Lab notebook, p. 12: potassium calcium fluoride (KCaF3), ML-estimated elastic constant C44 = 20 GPa
Lab notebook, p. 12: PrSn2Pt2, ML-estimated elastic constant C44 = 54 GPa